Output of a DFT surrogate for materials that may not exist:

* MgGaTeN (Pca21): ML-r²SCAN hole effective mass mh* 0.63 m₀